These calculated values have been blurred a little, so none is exact.

According to approximate HSE06 hybrid DFT, the segregation energy from bulk Si for C in place of Ge or Si at the interface of Si0.5Ge0.5 on Si(111) (1.95×10¹⁴ per cm²) (remark: the alloy is an ordered stand-in) equals about -0.12 eV.
Approximate r2SCAN meta-GGA predicts the energy to transfer the dopant from the Si$_{0.25}$Ge$_{0.75}$ interior to the interface for S substituting for Ge or Si at the interface of Ge grown on Si$_{0.25}$Ge$_{0.75}$(001) (areal density 0.79 × 10¹⁴ cm⁻²) (remark: the alloy is an ordered stand-in) to be about 0.01 eV.
When Sb_As at the Al$_{0.5}$Ga$_{0.5}$As/GaAs(001) interface (areal density 1.56 × 10¹⁴ cm⁻²) is treated with approximate r2SCAN meta-GGA, the energy to transfer the dopant from the GaAs interior to the interface is 0.04 eV.
With the approximate r2SCAN meta-GGA functional, the energy to transfer the dopant from the Si$_{0.75}$Ge$_{0.25}$ interior to the interface for Cl as an interstitial at the interface of Si0.75Ge0.25 on Si(110) (1.19×10¹⁴ per cm²) (remark: the alloy is an ordered stand-in) works out to 0.00 eV.
In approximate r2SCAN meta-GGA, the energy to transfer the dopant from the GaAs interior to the interface associated with Sn in place of Ga or In at the interface of In0.5Ga0.5P on GaAs(001) (0.78×10¹⁴ per cm²) is about 0.0 eV.
Approximate r2SCAN meta-GGA puts the segregation energy from bulk Ge for the GaAs/Ge(001) heterojunction with Si replacing an interfacial Ge atom (areal density 1.55 × 10¹⁴ cm⁻²) at -0.08 eV.
The energy to transfer the dopant from the In$_{0.5}$Al$_{0.5}$P interior to the interface that approximate r2SCAN meta-GGA assigns to substitutional Be on the Al, Ga or In site at the In$_{0.5}$Al$_{0.5}$P/In$_{0.5}$Ga$_{0.5}$P(001) heterointerface (areal density 0.78 × 10¹⁴ cm⁻²) is about -0.20 eV.
Using approximate HSE06 hybrid DFT, we find that the segregation energy from bulk Ge for a substitutional N impurity (Ge or Si site) at the Ge-on-Si(110) interface (areal density 1.59 × 10¹⁴ cm⁻²) (remark: another sort of site lies lower) is about -0.63 eV.
For interstitial Cl at the InAs/GaSb(001) interface (areal density 1.33 × 10¹⁴ cm⁻²), the energy to transfer the dopant from the InAs interior to the interface expected from approximate r2SCAN meta-GGA is about -0.13 eV.
Within the approximate HSE06 hybrid DFT approximation, the energy to transfer the dopant from the In$_{0.5}$Al$_{0.5}$P interior to the interface for Bi_P at the In$_{0.5}$Al$_{0.5}$P/In$_{0.5}$Ga$_{0.5}$P(001) interface (areal density 1.55 × 10¹⁴ cm⁻²) takes the value about -0.20 eV.
For a substitutional Pb impurity (Ge or Si site) at the Ge-on-Si(111) interface (areal density 1.95 × 10¹⁴ cm⁻²), the approximate HSE06 hybrid DFT segregation energy from bulk Si is -0.04 eV.
The short answer is that the approximate HSE06 hybrid DFT segregation energy from bulk Ge for Br as an interstitial at the interface of Ge on Si(110) (1.59×10¹⁴ per cm²) (remark: another sort of site lies lower) is -0.1 eV.
Applied to Se in place of Ge or Si at the interface of Si0.5Ge0.5 on Si(001) (1.69×10¹⁴ per cm²) (remark: the alloy is an ordered stand-in), approximate r2SCAN meta-GGA gives the segregation energy from bulk Si as -0.02 eV.
In the case of Si$_{0.5}$Ge$_{0.5}$ on (111) Si with Bi substitution for either Ge or Si at the interface (areal density 1.95 × 10¹⁴ cm⁻²) (remark: the alloy is an ordered stand-in), the segregation energy from bulk Si from approximate r2SCAN meta-GGA is about 0.12 eV.
Approximate r2SCAN meta-GGA predicts the energy to transfer the dopant from the In$_{0.5}$Ga$_{0.5}$As interior to the interface for F as an interstitial at the interface of In0.5Ga0.5As on InP(001) (0.72×10¹⁴ per cm²) to be about -0.26 eV.
Entry for a substitutional B impurity (Ge or Si site) at the Ge-on-Si(110) interface (areal density 1.59 × 10¹⁴ cm⁻²): approximate HSE06 hybrid DFT segregation energy from bulk Ge = about 0.15 eV.
